Surrogate-model predictions

With ML-estimated r²SCAN+rVV10, we obtain for orthorhombic lanthanum borate (101) with an orthorhombic scandium monogermanide (001) overlayer (remark: this method failed a lab check: work of separation) a W_sep of 1.13 J m-2.

With ML-estimated r²SCAN+rVV10, we obtain for R-3m CdCN2(11-20) on P63mc InN(10-10) a W_sep of 1.63 J m-2.

With ML-estimated r²SCAN+rVV10, we obtain for P4/nmm HfSiS(001) on Pbcn W2C(111) a W_sep of 2.02 J m-2.

Calculations on WC-type zirconium monotelluride (11-20) with an orthorhombic scandium monogermanide (001) overlayer with ML-estimated r²SCAN+rVV10 yield a W_sep of 1.45 J m-2.

With ML-estimated r²SCAN+rVV10, we obtain for P6/mmm LaZn5(11-21) on Pm-3m CsPbF3(100) (remark: this method failed a lab check: work of separation) a W_sep of 0.89 J m-2.

Calculations on the molybdenum dioxide (100) (tugarinovite type)–rhodium(111) interface with ML-estimated r²SCAN+rVV10 (remark: this method has passed no lab check, and failed one on pairs that react) yield a W_sep of 2.14 J m-2.

Calculations on P63/mmc V2GaC(10-10) on P21/m ZrS3(001) with ML-estimated r²SCAN+rVV10 (remark: this method failed a lab check: work of separation) yield a W_sep of 0.82 J m-2.

Calculations on R-3m PtCoO2(0001) on R-3m BaNiF6(10-10) with ML-estimated r²SCAN+rVV10 (remark: this method failed a lab check: work of separation) yield a W_sep of 1.8 J m-2.